{"formula": "Ni(001)/SrO(110) interface", "xc": "ML-r²SCAN+rVV10 with HSE06 band edges", "n-type barrier height [eV]": 1.73}
{"formula": "CuZn(110)/Zr-terminated SrZrO₃(010) interface", "xc": "ML-r²SCAN+rVV10 with HSE06 band edges", "n-type barrier height [eV]": 2.08}
{"formula": "Mo(110)/PbWO₄(101) interface", "xc": "ML-r²SCAN+rVV10 with HSE06 band edges", "n-type barrier height [eV]": 1.41}
{"formula": "RuAl(110)/ZnO(101̄0) interface", "xc": "ML-r²SCAN+rVV10 with HSE06 band edges", "n-type barrier height [eV]": -0.01}